Estimates for ideal, clean interfaces

crystal & method & remark & result \\
\hline
fcc Pd(111) on top of orthorhombic Zr2Se(100) & ML-predicted r2SCAN+rVV10 & - & work of interfacial separation 3.22 J/m² \\
C49 ZrSi2(021) on top of hcp Er(10-10) & ML-predicted r2SCAN+rVV10 & - & work of interfacial separation 3.18 J/m² \\
film of AgMg(110) on tetragonal zirconia-structured HfO2(101) & ML-predicted r2SCAN+rVV10 & this method failed a lab check: a work of adhesion's change between two substrates & work of separation (WoS) 0.97 J/m² \\
antifluorite Ir2P(110) on top of oP10-CrB4(100) & ML-predicted r2SCAN+rVV10 & - & work of interfacial separation 4.31 J/m² \\
Cmcm SrSn(001) on I41/amd YVO4(110) & ML-predicted r2SCAN+rVV10 & this method failed a lab check: work of separation & work of interfacial separation 0.65 J/m² \\
trigonal ZrTe2(0001) on top of cubic Ti2C(111) & ML-predicted r2SCAN+rVV10 & - & work of interfacial separation 2.2 J/m² \\
tetragonal SrGa4(101) on top of C15 ScNi2(110) & ML-predicted r2SCAN+rVV10 & - & work of interfacial separation 3.1 J/m² \\
cubic Ir3Ge7(100) on top of rhombohedral Ni3Se2(10-11) & ML-predicted r2SCAN+rVV10 & - & work of interfacial separation 1.69 J/m² \\
hexagonal Ti(10-10) on top of tetragonal CuAl2(211) & ML-predicted r2SCAN+rVV10 & - & work of interfacial separation 3.73 J/m² \\
cubic YbHg(100) on top of orthorhombic HfSi(110) & ML-predicted r2SCAN+rVV10 & - & work of interfacial separation 1.93 J/m² \\
orthorhombic PdSe2(001) on top of orthorhombic LaYO3(001) & ML-predicted r2SCAN+rVV10 & - & work of interfacial separation 0.65 J/m² \\
orthorhombic SrHfO3(010) on top of tetragonal Cu2ZnSnSe4(100) & ML-predicted r2SCAN+rVV10 & - & work of interfacial separation 0.51 J/m² \\
tetragonal Ta2B(101) on top of SiO2(101) (I-42d) & ML-predicted r2SCAN+rVV10 & this method failed a lab check: work of separation & work of interfacial separation 2.9 J/m² \\
R3m Sb2TeSe2(0001) on R-3c NdAlO3(0001) & ML-predicted r2SCAN+rVV10 & - & work of interfacial separation 0.33 J/m² \\
cubic NiAl(110) on top of tetragonal TaO2(100) & ML-predicted r2SCAN+rVV10 & - & work of interfacial separation 1.3 J/m² \\
P4/mmm MnGa(001) on I4/mcm Hf2Ge(101) & ML-predicted r2SCAN+rVV10 & - & work of interfacial separation 3.24 J/m² \\
hexagonal Nb3Se4(10-10) on top of cubic RhSi(100) & ML-predicted r2SCAN+rVV10 & - & work of interfacial separation 1.63 J/m² \\
film of Al3Sc(111) on brookite-structured TiO2(001) & ML-predicted r2SCAN+rVV10 & this method failed a lab check: a work of adhesion's change between two substrates & work of separation (WoS) 1.58 J/m² \\
bcc W(110) on top of tetragonal CaO2(001) & ML-predicted r2SCAN+rVV10 & this method failed a lab check: work of separation & work of interfacial separation 6.93 J/m² \\
film of Cu3Au(111) on MoN(0001) & ML-predicted r2SCAN+rVV10 & this method has passed no lab check, and failed one on pairs that react & work of separation (WoS) 2.25 J/m² \\
P4/mbm Hf3Si2(100) on C2/c Cu6Sn5(001) & ML-predicted r2SCAN+rVV10 & - & work of interfacial separation 3.25 J/m² \\
hexagonal NbSi2(10-10) on top of cubic NaF(100) & ML-predicted r2SCAN+rVV10 & this method failed a lab check: work of separation & work of interfacial separation 0.87 J/m² \\
cubic Cu3TaS4(110) on top of rock-salt NaI(110) & ML-predicted r2SCAN+rVV10 & - & work of interfacial separation 0.5 J/m² \\
orthorhombic Fe3C(010) on top of tetragonal Sr2ZnN2(110) & ML-predicted r2SCAN+rVV10 & this method failed a lab check: work of separation & work of interfacial separation 2.4 J/m² \\